Estimates for ideal, clean interfaces

| compound | theory | remark | work of separation W$_{sep}$ [J/m^2] |
|---|---|---|---|
| MgSiN$_{2}$(010) with an Y$_{2}$C(10-14) overlayer | surrogate r²SCAN+rVV10 | this method failed a lab check: work of separation | 2.88 |